Calculated results with some random noise added

| Formula | Symmetry | System | Functional | Remark | Result |
|---|---|---|---|---|---|
| wurtzite GaN | P63mc | nearest-neighbor pair of In substituting for Ga and substitutional F on the N sublattice | approximate HSE06 | - | binding energy of the complex formed via F_N(+2) + In_Ga(0) → F_N–In_Ga(+2) 0.18 eV |
| polar orthorhombic HfO2 | - | Ti replacing a Hf atom beside Mg replacing a Hf atom | approximate HSE06 | the host may rearrange around Mg_Hf–Ti_Hf(0); the host may rearrange around Mg_Hf(0) | stabilization energy of the pair in Mg_Hf(0) + Ti_Hf(0) → Mg_Hf–Ti_Hf(0) 0.91 eV |